Estimated by a model fitted to DFT

Within ML-estimated HSE06, the Zn-F pair (ZnIn–FP) in InP (remark: shallow levels aren't counted) is found to have a transition level below conduction band (+1/-1) of 0.02 eV. Ba on Zr's site next to Ta on Zr's site in monoclinic ZrO2 (space group P21/c) was studied in ML-estimated HSE06 (remark: shallow levels aren't counted), where its transition level below conduction band (+1/-1) equals 3.78 eV. The N-vacancy pair (N_i–V_F) in α-CaF2 was studied in estimated HSE06 (remark: shallow levels aren't counted), where its transition level below conduction band (+4/+3) equals 8.88 eV.